melt-quenched amorphous Zr0.26Ta0.19Si0.55 by ML-DFT (r2SCAN) (remark: a learned potential made the glass) -> density 7.3 g/cm³
amorphous Si85Lu15 oxide by ML-r2SCAN+rVV10 (remark: a learned potential made the glass) -> density 3.1 g/cm³